Machine-learning estimates, not calculations

{"compound": "Cu2CdGeTe4(001)/RbSmO2(0001) junction", "method": "surrogate r²SCAN+rVV10", "work per unit area to separate the interface into two free surfaces [J/m2]": 0.4}
{"compound": "Ca4P2O(001)/PbSe(111) junction", "method": "surrogate r²SCAN+rVV10", "work per unit area to separate the interface into two free surfaces [J/m2]": 0.9}
{"compound": "Nb2GaC(0001)/Pd3S(111) junction", "method": "surrogate r²SCAN+rVV10", "work per unit area to separate the interface into two free surfaces [J/m2]": 4.4}
{"compound": "NiSi2(111)/Ti6O(0001) junction", "method": "surrogate r²SCAN+rVV10", "work per unit area to separate the interface into two free surfaces [J/m2]": 3.9}